Learned estimates of DFT results for possibly hypothetical materials (not calculations).

Calculations on monolayer GaTe on TiN(110) with ML-r²SCAN+rVV10 with HSE06 band edges (remark: this method failed a lab check) yield an electron barrier height of 0.44 eV.
Calculations on P-3m1 SnS2(0001) on Fm-3m SrF2(110) with ML-r²SCAN+rVV10 with HSE06 band edges yield a valence-band edge of SnS₂ above that of SrF₂ of 1.39 eV.
With ML-r²SCAN, quasi-harmonic to first order, we obtain for rhombohedral PrOF a r2SCAN-calculated average linear thermal expansivity at T = 300 K of 11.4 ppm/K.
With ML-r2SCAN meta-GGA, we obtain for Yb₂Hf₃SbRhO₁₁ (space group I4/mmm) a free-carrier plasma frequency of 0.80 eV.
Calculations on a largely disordered NiTa gate electrode on a-HfO₂ with ML-r2SCAN meta-GGA (remark: a learned potential made the glass; this method failed a lab check) yield a Φm,eff of 3.90 eV.
Calculations on Pt(111) on Al-ended Ti3AlC2(0001) (312 MAX structure) with ML-r²SCAN+rVV10 (remark: this method failed a lab check) yield a reversible work per unit area to separate the interface into two free surfaces of 4.85 J m-2.
Calculations on a neutral Sr vacancy defect (VSr) in SrGeAs₂O₈ (space group C2/m) (Sr-rich limit) with ML-r2SCAN meta-GGA yield an E_form of 12.12 eV.
Calculations on the β-In₀.₅Ga₁.₅O₃/β-In₀.₂₅Ga₁.₇₅O₃ interface, (010) orientation, at the in-plane lattice constant of β-Al₁.₅Ga₀.₅O₃ with an ML model of a dielectric-dependent hybrid + SOC (remark: this method failed a lab check) yield a valence-band edge of β-In₀.₅Ga₁.₅O₃ above that of β-In₀.₂₅Ga₁.₇₅O₃ of 0.11 eV.